Formula  Space group  Functional  Fröhlich α (electrons)
Ca2TiO4  Pbam  ML-r2SCAN  4.3
ScGaS3  Pnma  ML-r2SCAN  1.81
Y2ScInO6  R3  ML-r2SCAN  1.73
TbSCl  Pmmn  ML-r²SCAN+rVV10 and r²SCAN  2.41
Cu2Sn2O5  P-1  ML-r2SCAN  1.11
AgSrNO4  Pnma  ML-r2SCAN  3.35
ZnCdGe2P4  I-4  ML-r2SCAN  0.121
Fr2Ti(ClO3)6  R-3  ML-r2SCAN  14.6
SnAl2S4  Cccm  ML-r2SCAN  3.13
Sr3Lu2Pd3Pb2O16  P6_3mc  ML-r2SCAN  2.56
Ba3SmInO6  R-3c  ML-r2SCAN  2.08
MgCuPt2O6  Cmmm  ML-r2SCAN  1.74
Ca6TiSnSe2O7  P-1  ML-r2SCAN  3.9
SrSnWO6  P-31c  ML-r2SCAN  3.34
HoCuS2  Pnma  ML-r2SCAN  1.36
KMgAgSb4Se8  P-3m1  ML-r²SCAN+rVV10 and r²SCAN  0.91
RbSCN  Pnma  ML-r²SCAN+rVV10 and r²SCAN  4.9
Li4P2S6  P2_13  ML-r2SCAN  2.94
LiTbSe2  R-3m  ML-r2SCAN  1.63
Sr2MgP2  P1  ML-r2SCAN  1.11
La3ONSe2  C2/m  ML-r2SCAN  2.39
Ra2ZrTiO6  Fm-3m  ML-r2SCAN  2.25
Tl3AlS3  P2_1/m  ML-r2SCAN  1.75
MgPt(TbO3)2  R-3  ML-r2SCAN  4.3